Estimates, from a fitted model

# ML-estimated fundamental gap [electronvolts]; ML-estimated volume per atom [Å³]; ML-estimated thermal conductivity [W/(m K)]; ML-estimated Debye temperature [K]
Ba₂Hg₂ZnTe₅: 1.05 33.6 0.39 150
CrBi₂Br₂O₁₁: 2.68 14.83 1.1 240
V₄Ag₂S₁₁: 0.64 17.92 1.8 270
GaSi: 0.79 19.12 10 390
V₀.₂Ge₂.₈Bi₃O₁₀.₅: 3.46 14.75 1.8 320
Y2Si1.6Ge0.4O7: 6.49 12.17 3.3 590
K₅RbS₃: 2.41 34.0 2.2 230
Tl0.5Na1.5SnSe3: 1.84 27.7 0.51 170
Na₂ZrMnSn₃Se₉: 1.09 26.1 0.68 190
Ga₀.₆Al₀.₄BS₃: 3.22 19.59 2.5 340
Sr₇Ru₂CuO₁₂: 0.89 14.15 2.0 390
NaGe3GaS8: 3.12 23.3 1.2 260
SN₂: 4.19 16.83 6.7 210
Dy₃AlCuS₇: 2.41 20.3 1.1 300
Ho₁.₆Pr₀.₄SO₂: 4.28 16.80 5.4 380
As₀.₀₃K₂NaSb₀.₉₇: 0.97 36.4 1.2 200
KNdTi₂O₆: 3.29 12.16 2.4 550
Ba₀.₉Sr₀.₁V₂O₆: 2.82 15.33 2.3 320
CsGeSe₆: 1.91 30.9 0.57 160
CsYHg₀.₁Zn₀.₉Se₃: 2.47 29.8 0.8 180
Rb₂Al₂O₅: 4.76 15.55 2.6 380
Na₃AlInP₃: 1.81 22.7 2.0 300
Sr₆Te₃PbS₂O₆: 1.68 22.7 1.1 240
KCd₀.₀₃Hg₀.₉₇AsS₃: 2.31 26.1 0.58 170